Learned estimates of DFT results for real and hypothetical materials (not calculations):

Compound; Space group; Functional; Remark; Maximum zone-center phonon frequency (no LO-TO splitting) [cm⁻¹]
tetragonal K4Ac3YO8; I-42m, #121; ML-r²SCANh; without LO-TO splitting; 481
monoclinic Ca8Mg8Se13S3; P21, #4; ML-r²SCAN; without LO-TO splitting; 345
Sc12Rh2WO10; P-4m2; ML-r²SCAN+rVV10; without LO-TO splitting; 565
monoclinic MgCrP4O12; C2/c, #15; ML-r²SCAN+U; without LO-TO splitting; 1333
hexagonal K3(B12H12)I; P-62m, #189; ML-r²SCAN; without LO-TO splitting; 2759
orthorhombic barium digermanate; Cmce, #64; ML-HSE06; without LO-TO splitting; 894
monoclinic Ba3Al2P4; C2/m, #12; ML-r²SCAN; without LO-TO splitting; 426
monoclinic HgMnW2O6; P21/c, #14; ML-r²SCAN+U; without LO-TO splitting; 863
hexagonal LaMgAg; P-62m, #189; ML-r²SCAN; without LO-TO splitting; 219
monoclinic Ba2LaPuCl7O7; P21/c, #14; ML-r²SCAN+rVV10; without LO-TO splitting; 1004
rhombohedral NiPt3Ga4; R3, #146; ML-r²SCAN; without LO-TO splitting; 249
tetragonal Eu2IClF2; P4mm, #99; ML-r²SCAN; without LO-TO splitting; 286
trigonal Pd2PbF6; P-31m, #162; ML-PBE0; without LO-TO splitting; 445
Ac4Be3O9; I-4; ML-r²SCAN; without LO-TO splitting; 809
triclinic K2CdCr2O8·2H2O; P-1, #2; ML-r²SCAN; without LO-TO splitting; 3488
Ag2MgF4; Cmmm; ML-r²SCAN; without LO-TO splitting; 460